| formula | space group | functional | 650 nm reflectance [%] |
|---|---|---|---|
| AuPd3Ba3 | C2/m | ML-r²SCAN | 42.6 |
| N3GaBi2 | Imm2 | ML-r²SCAN | 30.0 |
| Zr8Nb2Al5As5 | Immm | ML-r²SCAN | 51.5 |
| Ir2MgLa | P4/mmm | ML-r²SCAN | 59.5 |